These calculated values have been blurred a little, so none is exact

Within approximate hybrid DFT (HSE06), Ge on Al's site next to Y on Al's site in α-Al2O3 (R-3c) (remark: Ge_Al–Y_Al(-3) may not be converged; some electrons of Ge_Al–Y_Al(-3) may be the host's own; some electrons of Ge_Al(-3) may be the host's own) is found to have a binding energy (positive if bound) for Ge<sub>Al</sub><sup>3-</sup> + Y<sub>Al</sub><sup>0</sup> ⇌ (Ge<sub>Al</sub>–Y<sub>Al</sub>)<sup>3-</sup> of 1.34 eV.
Within approximate hybrid DFT (HSE06), a N–H defect pair (N<sub>O</sub>–H<sub>i</sub>) in HfO<sub>2</sub> (Pca2<sub>1</sub>) (remark: the host may rearrange around N_O–H_i(+6); N_O–H_i(+6) may not be converged) is found to have an ε(4+/6+) − E<sub>v</sub> of 0.82 eV.
A Ca–Mg defect pair (Ca<sub>Al</sub>–Mg<sub>Al</sub>) in w-AlN was studied in approximate hybrid DFT (HSE06), where its ε(2−/−) − E<sub>v</sub> equals 2.28 eV.